Estimated by a model fitted to DFT

Formula; Functional; Remark; Result
cubic SrPd₂ (100) on top of hexagonal Tb (10-10); surrogate r2SCAN+rVV10; -; ideal work of separation (W_sep) 2.98 J m⁻²
Pnma PbBr2(100) on Fm-3m PbTe(110); surrogate r2SCAN+rVV10; -; ideal work of separation (W_sep) 0.28 J m⁻²
orthorhombic Zn₂SnO₄ (010) [spinel (110)] on top of cubic CsPbBr₃ (110); surrogate r2SCAN+rVV10; -; ideal work of separation (W_sep) 0.88 J m⁻²
α-ZnAl₂S₄ (111) on top of orthorhombic CaH₂ (001); surrogate r2SCAN+rVV10; -; ideal work of separation (W_sep) 1.42 J m⁻²
C2/m TaTe2(20-1) on C2/m Zn2V2O7(110); surrogate r2SCAN+rVV10; this method failed a lab check: work of separation; ideal work of separation (W_sep) 0.28 J m⁻²
trigonal TiTe₂ (0001) on top of rhombohedral PtTe (0001); surrogate r2SCAN+rVV10; -; ideal work of separation (W_sep) 0.5 J m⁻²
tetragonal Ni₃P (110) on top of rhombohedral La₂GeI₂ (0001); surrogate r2SCAN+rVV10; this method failed a lab check: work of separation; ideal work of separation (W_sep) 0.39 J m⁻²
triclinic Ca₂V₂O₇ (101) on top of cubic Rb₂SnCl₆ (100); surrogate r2SCAN+rVV10; -; ideal work of separation (W_sep) 0.64 J m⁻²
Pnma Pt2Ge3(100) on Imma BaPbO3(110); surrogate r2SCAN+rVV10; this method failed a lab check: work of separation; ideal work of separation (W_sep) 2.25 J m⁻²
rhombohedral BaGeF₆ (01-12) on top of rhombohedral LiCoO₂ (0001); surrogate r2SCAN+rVV10; -; ideal work of separation (W_sep) 0.55 J m⁻²
Pm-3m NbIr3(110) on Pm-3m ScPt(110); surrogate r2SCAN+rVV10; -; ideal work of separation (W_sep) 4.43 J m⁻²
orthorhombic YGe (001) on top of hexagonal Ti₂GaC (0001); surrogate r2SCAN+rVV10; -; ideal work of separation (W_sep) 2.91 J m⁻²
rutile IrO₂ (100) on top of hexagonal Co (10-11); surrogate r2SCAN+rVV10; -; ideal work of separation (W_sep) 3.39 J m⁻²
trigonal Co₂AlSi₂ (0001) on top of hexagonal Si₃N₄ (0001); surrogate r2SCAN+rVV10; this method failed a lab check: work of separation; ideal work of separation (W_sep) 3.23 J m⁻²
hexagonal Sr (10-10) on top of cubic ZrB₁₂ (110); surrogate r2SCAN+rVV10; -; ideal work of separation (W_sep) 2.74 J m⁻²
tetragonal InGaAs₂ (112) [zincblende (110)] on top of cubic KMgF₃ (100); surrogate r2SCAN+rVV10; -; ideal work of separation (W_sep) 0.29 J m⁻²
cubic YB₁₂ (111) on top of hexagonal SrAgP (0001); surrogate r2SCAN+rVV10; this method failed a lab check: work of separation; ideal work of separation (W_sep) 1.32 J m⁻²
rutile IrO₂ (110) on top of cubic Ir (100); surrogate r2SCAN+rVV10; -; ideal work of separation (W_sep) 2.86 J m⁻²
Pm-3m ScPt3(110) on Immm LiC(011); surrogate r2SCAN+rVV10; this method failed a lab check: work of separation; ideal work of separation (W_sep) 2.28 J m⁻²
Rh(111) on Mo2N(101) (anti-anatase structure); surrogate r2SCAN+rVV10; this method has passed no lab check, and failed one on pairs that react; separation work 4.11 J m⁻²
Pm-3m YZn(110) on P6/mmm YB2(10-11); surrogate r2SCAN+rVV10; -; ideal work of separation (W_sep) 2.21 J m⁻²
Al (111) on O-ended PdCoO₂ (0001); surrogate r2SCAN+rVV10; this method has passed no lab check, and failed one on pairs that react; separation work 4.59 J m⁻²
cubic YPd₃ (100) on top of sodalite-type Ca₄Al₆O₁₃ (100); surrogate r2SCAN+rVV10; this method failed a lab check: work of separation; ideal work of separation (W_sep) 1.57 J m⁻²
Ga (010) on LiYF₄ (112); surrogate r2SCAN+rVV10; this method failed a lab check: a work of adhesion's change between two substrates; separation work 0.3 J m⁻²